Learned estimates of DFT results:

Task: estimate the ML-r²SCAN result for Mg₃Pt₅B [Pmc2₁, No. 26] (remark: without LO-TO splitting).
Answer: highest optical phonon frequency at Γ 633 cm⁻¹